Be₂Al₂Co₃Sb₆S₁₈O₅ [R3], Co–Sb antisite pair, charge: 0
functional: ML-r2SCAN+U
E_f (close antisite pair): 1.8 eV

a-As₁₉Sb₂₆Te₈S₄₇ (at.%)
functional: ML-r2SCAN+rVV10
remark: a learned potential made the glass
mass density: 4.2 g cm⁻³

CaSn₀.₅Ti₀.₅O₃/NaSbO₃ heterojunction on a (001) PrScO₃ substrate
functional: an ML model of a dielectric-dependent hybrid + spin-orbit coupling
remark: this method failed a lab check
ΔEc (second layer relative to the first layer): -2.4 eV

tetragonal TaP(001) contact to orthorhombic Rb₂PtS₂(011)
functional: ML-r2SCAN+rVV10 with HSE06 band edges
remark: this method failed a lab check
n-SBH: 0.5 eV

tantalum (Ta) [P6₃/mmc], dilute Ru dopant
functional: ML-r²SCAN
dissolution energy from the elemental solute: -0.8 eV

PtSn on Si(111), with segregated Er
functional: ML-r²SCAN
interfacial energy: -0.1 J m⁻²

Na₆CdCl₈ [Fm-3m], Li_Cd center
functional: ML-HSE06
remark: further charges may be stable
(0/-) CTL above the VBM: 0.8 eV

amorphous Al84As11B5 oxynitride with 16% N
functional: ML-r²SCAN
remark: a learned potential made the glass
εs: 9

Zn₂HfO₄ [C2/m], temperature: 300
functional: ML-r2SCAN+rVV10
isotopically pure average lattice thermal conductivity at 300 K (r2SCAN, BTE): 14 W m-1 K-1

GaAs₀.₆₂₅P₀.₃₇₅/In₀.₆₂₅Al₀.₃₁₂₅Ga₀.₀₆₂₅P heterojunction on a (001) GaAs substrate
functional: ML-HSE06 + spin-orbit coupling
remark: this method failed a lab check
ΔEc (second layer relative to the first layer): 0.1 eV

PbZrO3 [Pbam], Ho on Zr's site
functional: ML-r2SCAN with HSE06 band edges
remark: further charges may be stable; 4f levels left out
(0/-) CTL above the VBM: 0.3 eV

TeRhAs (10-10) [P6₃mc]
functional: ML-PBEsol
work function Φ: 4.7 eV

Mg₃In₂S₂ [R-3m]
functional: ML-r2SCAN+rVV10
estimated bandgap: 0.0 eV

BiIrS [P2₁3], N_S center, at the defect's most favorable μ limit
functional: ML-r2SCAN with HSE06 band edges
remark: further charges may be stable
defect formation energy at mid-gap: 3.6 eV

MoRh₂Ca [Fm-3m]
functional: ML-r²SCAN
B0: 150 GPa

Zn3CdTe4 [P-43m], neutral Te vacancy, Te-rich
functional: ML-r2SCAN+rVV10
defect formation enthalpy ΔHf: 3.1 eV

Ba₂CuInS₄ [P-4m2]
functional: ML-r²SCAN
electron effective mass: 0.3 m₀

Y₃Rh₂Al₃ (20-1) [C2/m]
functional: ML-r²SCAN
work function Φ: 3.2 eV

CuYGe₂N₄ [I-42m]
functional: ML-HSE06+D3
static dielectric constant κ: 15

R-3c GaBO3(10-11) on Pm-3m RbGeI3(100)
functional: ML-r2SCAN+rVV10
remark: this method failed a lab check
W_sep: 0.5 J m⁻²

a-(In₂O₃)₀.₃₇(P₂O₅)₀.₃₅(Ga₂O₃)₀.₂₈
functional: ML-r²SCAN
remark: a learned potential made the glass
εs: 10

ZrGe2O6 [P-31m]
functional: ML-HSE06
electronic dielectric constant: 4.1

a-Sb₇₉P₅Te₁₆ (at.%)
functional: ML-r2SCAN with HSE06's shift
remark: a learned potential made the glass; this method failed a lab check
estimated Tauc band gap: 0.3 eV

Pd2RuAl [P4/mmm], (110) surface
functional: ML-r²SCAN
γ_surf: 1.9 J m⁻²